Machine-learning estimates, not calculations

- P63/mmc Tm(0001) on Pnma PbCl2(100): ML-estimated r²SCAN+rVV10 (remark: this method failed a lab check: work of separation) work of separation 2.19 J/m²
- I4/mcm Ta2Ni (110)/Pm-3m YPt3 (111) stack: ML-estimated r²SCAN+rVV10 work of separation 4.82 J/m²
- P6/mmm HfB2 (10-11)/Pnma SrIn2O4 (101) stack: ML-estimated r²SCAN+rVV10 (remark: this method failed a lab check: work of separation) work of separation 1.92 J/m²
- P6/mmm MgB2 (10-11)/F-43m InSb (110) stack: ML-estimated r²SCAN+rVV10 (remark: this method failed a lab check: work of separation) work of separation 0.97 J/m²
- Cmcm Nb2B3 (010)/C2/c Ta2O5 (111) stack: ML-estimated r²SCAN+rVV10 (remark: this method failed a lab check: work of separation) work of separation 2.82 J/m²
- P63/mmc Zr(10-10) on Pm-3m Sr3BiN(110): ML-estimated r²SCAN+rVV10 (remark: this method failed a lab check: work of separation) work of separation 1.2 J/m²
- I4/mmm In (101)/Pm-3m LaPb3 (100) stack: ML-estimated r²SCAN+rVV10 work of separation 1.31 J/m²
- C2/c Cu6Sn5 (001)/Pm-3m KHgF3 (110) stack: ML-estimated r²SCAN+rVV10 (remark: this method failed a lab check: work of separation) work of separation 1.51 J/m²